Lu4Mn3WO12 (P63/mmc); ML-r²SCAN+U; lead of parallel spins over the best other order -51 meV per magnetic atom
TaCuO2 (P-1); ML-r²SCAN+U; lead of parallel spins over the best other order -7 meV per magnetic atom
RhCo2Se6 (Pa-3); ML-DFT-r2SCAN; lead of parallel spins over the best other order 23 meV per magnetic atom
Ta4CuIr3Lu2 (P-4m2); ML-DFT-r2SCAN; lead of parallel spins over the best other order 1 meV per magnetic atom
Ba4TiGeRe4Te2O28 (P312); ML-r²SCAN+U+rVV10; lead of parallel spins over the best other order -1 meV per magnetic atom
Ti2CoAg2Sb4Rh (P-3m1); ML-r²SCAN+rVV10; lead of parallel spins over the best other order -3 meV per magnetic atom
Al2CuSc (Cmcm); ML-DFT-r2SCAN; lead of parallel spins over the best other order 2 meV per magnetic atom
Co3Ba (R-3); ML-DFT-r2SCAN; lead of parallel spins over the best other order -6 meV per magnetic atom
Co8CeNa3P8 (Ibam); ML-DFT-r2SCAN; lead of parallel spins over the best other order 0 meV per magnetic atom
CoCuTe (P4/nmm); ML-DFT-r2SCAN; lead of parallel spins over the best other order -6 meV per magnetic atom
Tc2Fe3Ge (P63/mmc); ML-r²SCAN+rVV10; lead of parallel spins over the best other order -15 meV per magnetic atom
Al4CuNi15 (P4/mmm); ML-DFT-r2SCAN; lead of parallel spins over the best other order 16 meV per magnetic atom